Properties predicted by machine learning for possibly hypothetical materials:

ML-r2SCAN+rVV10 run on melt-quenched amorphous C0.39N0.31Si0.16H0.14 (density 2.903 g/cm³) (remark: a learned potential made the glass) finished: Young's modulus = 310 GPa
ML-r2SCAN+rVV10 run on melt-quenched amorphous W0.75Bi0.25O2.625 (remark: a learned potential made the glass) finished: Young's modulus = 37.3 GPa
ML-r2SCAN+rVV10 run on amorphous Ge38Se48Te14 (remark: a learned potential made the glass) finished: Young's modulus = 20.9 GPa
ML-r2SCAN+rVV10 run on melt-quenched amorphous Ta0.58La0.42O2.08 (remark: a learned potential made the glass) finished: Young's modulus = 85 GPa
ML-r2SCAN+rVV10 run on amorphous Sc83Sr17 oxynitride with 82% N (remark: a learned potential made the glass) finished: Young's modulus = 116 GPa
ML-r2SCAN+rVV10 run on amorphous Sr9Se91 (remark: a learned potential made the glass) finished: Young's modulus = 14.0 GPa
ML-r2SCAN+rVV10 run on melt-quenched amorphous Si0.95Zr0.05OxNy (N/(N+O) = 0.28) (remark: a learned potential made the glass) finished: Young's modulus = 112 GPa
ML-r2SCAN+rVV10 run on melt-quenched amorphous Al0.83Si0.17O1.585 (remark: a learned potential made the glass) finished: Young's modulus = 142 GPa
ML-r2SCAN+rVV10 run on melt-quenched amorphous La0.9Si0.1OxNy (N/(N+O) = 0.18) (remark: a learned potential made the glass) finished: Young's modulus = 76 GPa
ML-r2SCAN+rVV10 run on melt-quenched amorphous Ga0.38Ta0.37In0.25O1.87 (remark: a learned potential made the glass) finished: Young's modulus = 99 GPa
ML-DFT-r2SCAN run on a-B19Co24Mo57 (remark: a learned potential made the glass; the modulus is about 15% above a fully relaxed glass's) finished: Young's modulus = 202 GPa
ML-r2SCAN+rVV10 run on melt-quenched amorphous Sn0.48Zr0.27Hf0.13W0.12O2.12 (remark: a learned potential made the glass) finished: Young's modulus = 118 GPa
ML-r2SCAN+rVV10 run on melt-quenched amorphous Ge18Se40Te42 (remark: a learned potential made the glass) finished: Young's modulus = 16.5 GPa
ML-r2SCAN+rVV10 run on melt-quenched amorphous Ta0.62La0.16Zr0.15Ti0.07O2.23 (remark: a learned potential made the glass) finished: Young's modulus = 96 GPa
ML-r2SCAN+rVV10 run on melt-quenched amorphous Zr0.44Al0.34Ba0.22O1.61 (remark: a learned potential made the glass) finished: Young's modulus = 93 GPa
ML-r2SCAN+rVV10 run on amorphous Al64Hf36 oxynitride with 21% N (remark: a learned potential made the glass) finished: Young's modulus = 165 GPa
ML-DFT-r2SCAN run on a-Ni42Pb10Zr48 (remark: a learned potential made the glass; the modulus is about 15% above a fully relaxed glass's) finished: Young's modulus = 79 GPa
ML-r2SCAN+rVV10 run on melt-quenched amorphous In31Se69 (remark: a learned potential made the glass) finished: Young's modulus = 28.0 GPa
ML-r2SCAN+rVV10 run on amorphous Sn63W27Al10 oxide (remark: a learned potential made the glass) finished: Young's modulus = 96 GPa
ML-r2SCAN+rVV10 run on melt-quenched amorphous Ge20S34Si31Te15 (remark: a learned potential made the glass) finished: Young's modulus = 29.1 GPa
ML-r2SCAN+rVV10 run on melt-quenched amorphous Al0.62Zr0.38O1.69 (remark: a learned potential made the glass) finished: Young's modulus = 148 GPa
ML-r2SCAN+rVV10 run on melt-quenched amorphous Mg26Se67Sn7 (remark: a learned potential made the glass) finished: Young's modulus = 31.3 GPa
ML-r2SCAN+rVV10 run on melt-quenched amorphous Bi39Se25Ti29Zr7 (remark: a learned potential made the glass) finished: Young's modulus = 46.3 GPa
ML-r2SCAN+rVV10 run on melt-quenched amorphous H10Hf74N16 (density 2.346 g/cm³) (remark: a learned potential made the glass) finished: Young's modulus = 133 GPa
ML-r2SCAN+rVV10 run on a-B25Fe64Ga11 (remark: a learned potential made the glass) finished: Young's modulus = 171 GPa
ML-r2SCAN+rVV10 run on amorphous Sn50Ge25W21Y4 oxide (remark: a learned potential made the glass) finished: Young's modulus = 81 GPa
ML-r2SCAN+rVV10 run on melt-quenched amorphous Sn0.1Se0.9 (remark: a learned potential made the glass) finished: Young's modulus = 12.9 GPa
ML-r2SCAN+rVV10 run on amorphous C66Si34 at 2.719 g/cm³ (remark: a learned potential made the glass) finished: Young's modulus = 266 GPa
ML-DFT-r2SCAN run on a-B39Co52Nb9 (remark: a learned potential made the glass; the modulus is about 15% above a fully relaxed glass's) finished: Young's modulus = 227 GPa
ML-r2SCAN+rVV10 run on melt-quenched amorphous Ag8Sb16Si35Te41 (remark: a learned potential made the glass) finished: Young's modulus = 33.4 GPa
ML-r2SCAN+rVV10 run on melt-quenched amorphous Ca0.61Si0.31Y0.08O1.35 (remark: a learned potential made the glass) finished: Young's modulus = 77 GPa
ML-r2SCAN+rVV10 run on amorphous In58Ga29Si9Hf4 oxide (remark: a learned potential made the glass) finished: Young's modulus = 107 GPa